| formula | theory | remark | formation energy [eV/atom] |
|---|---|---|---|
| amorphous Se82Sr18 oxide | ML-DFT-r2SCAN | a learned potential made the glass | -1.71 |
| amorphous (Y$_2$O$_3$)$_{0.382}$(SiO$_2$)$_{0.473}$(Ta$_2$O$_5$)$_{0.145}$ | ML-DFT-r2SCAN | a learned potential made the glass | -3.37 |
| amorphous Al$_{0.49}$Si$_{0.47}$Zr$_{0.04}$O$_{1.388}$N$_{0.245}$ | ML-DFT-r2SCAN | a learned potential made the glass | -2.71 |
| amorphous Si$_{0.39}$Ta$_{0.36}$Y$_{0.25}$O$_{1.346}$N$_{0.473}$ | ML-DFT-r2SCAN | a learned potential made the glass | -2.60 |